{"compound": "MgAl2Zn3Fe6O16", "space_group": "P21/m", "system": "(010) surface", "method": "ML-RPBE", "adsorption energy of H by RPBE [eV]": -1.00}
{"compound": "ScTiZr4Ge4", "space_group": "P4/m, no. 83", "method": "ML-r²SCAN", "bulk modulus [GPa]": 125}
{"compound": "CaTa2Zn4(112) surface", "space_group": "I4/mmm, no. 139", "method": "ML-r²SCAN", "work function [eV]": 3.64}
{"compound": "amorphous Hf56Zr18Al14Si12 oxide", "method": "ML-r2SCAN with HSE06's shift", "remark": "a learned potential made the glass; this method failed a lab check", "predicted Tauc gap [eV]": 5.48}
{"compound": "a-Si28.8Ta4.6Sc2.1O48.3N16.1", "method": "ML-r²SCAN", "remark": "a learned potential made the glass", "formation energy [eV/atom]": -2.40}
{"compound": "YbHg(110) contact on MnO2(110)", "method": "ML-r2SCAN+rVV10 with HSE06 band edges", "remark": "this method failed a lab check", "electron barrier [eV]": 0.17}
{"compound": "Cr3Te4", "space_group": "P63/m", "system": "neutral Te vacancy, Te-rich", "method": "ML-r2SCAN+rVV10", "formation energy [eV]": 2.19}
{"compound": "a-IZO (Zn:In = 69:31)", "method": "ML-r²SCAN", "remark": "a learned potential made the glass", "static dielectric constant": 13.7}
{"compound": "KGeTaO5", "space_group": "P2_1/c, no. 14", "system": "300 K", "method": "ML-r²SCAN", "isotopically pure lattice thermal conductivity [W/(m K)]": 2.74}
{"compound": "BaAg2ZrS4", "space_group": "I222, no. 23", "method": "ML-r2SCAN+rVV10", "remark": "without LO-TO splitting", "highest zone-center phonon frequency [cm-1]": 365}
{"compound": "interface of Ga0.875In0.125As with In0.5Al0.3125Ga0.1875P on GaSb(110)", "method": "ML-HSE06+SOC", "remark": "this method failed a lab check", "electron barrier from the first layer into the second [eV]": 0.61}
{"compound": "a-La22.2Si14.2Al3.2O48.3N12.1", "method": "ML-r²SCAN", "remark": "a learned potential made the glass", "predicted gap with tail states [eV]": 3.34}